Values estimated by a neural network for real and hypothetical materials:

AgAu6Zn2Ga (space group P2_1); ML-r²SCAN+rVV10; bulk elastic modulus: 135 GPa
LaAlO3/Ag0.5Na0.5TaO3 heterostructure (substrate: SrHfO3(001)); an ML model of a dielectric-dependent hybrid+SOC (remark: this method failed a lab check); barrier height for electrons going from the first layer to the second layer: -1.2 eV